Machine-learning estimates, not calculations

ML-HSE06 predicts that a complex of the F interstitial and a single Be atom replacing Hf at nearest-neighbour separation in HfO2 (Pca21) has a defect-pair binding energy for Be_Hf(-2) + F_i(-1) → Be_Hf–F_i(-3) of 0.23 eV.

ML-estimated HSE06 predicts that S occupying one N site adjacent to an interstitial F atom in wurtzite GaN has a complex binding energy with E_F at mid-gap of 0.67 eV.